Crystal  Symmetry  System  Functional  Remark  Defect formation enthalpy at mid-gap E_F under the growth conditions most favourable to the defect [eV]
BiSb7Te12  C2/m  interstitial H  an ML model of the study of a defect (r²SCAN+rVV10, against HSE06's band edges)  further charges may be stable  1.66